Estimates for ideal, clean interfaces

Crystal, Functional, Work of separation per unit area [J m-2]
tetragonal MoSi2(110)/cubic TiRu(100), ML-estimated r2SCAN+rVV10, 4.6
cubic Ba2MgWO6(110)/cubic Si(100), ML-estimated r2SCAN+rVV10, 1.57